Approximate values from a learned model for materials that may not exist (not simulated directly):

orthorhombic B2 Cu1 Ir2 La1 Ni3 in #74 by ML-r2SCAN => elastic shear modulus 88 GPa
orthorhombic Ag2 B1 Rb2 in #71 by ML-PBEsol => bulk modulus B_0 21.1 GPa
Gd3Si5 on ZnSe(110) by ML-r2SCAN => interfacial energy -0.61 J/m²
amorphous Al43C34H18O5 at 2.075 g/cm³ by ML-r2SCAN (remark: a learned potential made the glass) => static dielectric constant ε_0 9.1
a-Ge29Ga22Se49 by ML-r²SCAN+rVV10 (remark: a learned potential made the glass) => ΔE_form -0.31 eV atom⁻¹
Al2Ga3Fe2Ir3 in Cccm, neutral Al vacancy, Al-rich by ML-r2SCAN => E_f 1.80 eV
crystalline NiW on amorphous Al2O3 by ML-r2SCAN (remark: a learned potential made the glass) => ideal work of separation with unrelaxed surfaces 2.51 J/m²
K5Au4La4 in P4/mbm by ML-r2SCAN => bulk modulus B_0 16.2 GPa
monoclinic Cd3 S2 Te1(010) slab in #9 by ML-RPBE => DFT (RPBE) adsorption energy for H* 1.25 eV
monoclinic Ag2 S3 Si1 in #14 by ML-HSE06 => optical dielectric constant 5.48
orthorhombic Cu5 Fe5 Ga2 Ni2 Zn2 in #55 by ML-r2SCAN => bulk modulus B_0 155 GPa
NiAl (110) coating on Si-terminated X1 oxyorthosilicate-structured La2SiO5 (010) by ML-r²SCAN+rVV10 with HSE06 band edges => n-type barrier height 2.05 eV
Zr4AuC3 in P63/mmc, (11-22) surface by ML-r2SCAN => work function 3.38 eV
AgBe2AlS4 in I-42m, Cu on Be's site by ML-DD-RSH-CAM (remark: further charges may be stable) => (+/0) CTL above the VBM 0.46 eV
AgHI2 in P1 by ML-r²SCANh => optical dielectric constant 4.13
monoclinic B4 Ba2 Pd5(201) slab in #12 by ML-r2SCAN => work function 2.84 eV